C30H16GaF6O2 (P-1, No. 2) | ML-r2SCAN+rVV10 | average electron effective mass 4.7 m₀
Ba2BiAlSe5 (Cmc21, No. 36) | ML-r2SCAN+rVV10 | average electron effective mass 0.48 m₀
Tl2HfBr4Cl2 (C2/m, No. 12) | ML-r2SCAN+rVV10 | average electron effective mass 1.33 m₀
Lu3Be3CoBi3Se13 (R3c, No. 161) | ML-r2SCAN+rVV10 | average electron effective mass 5.9 m₀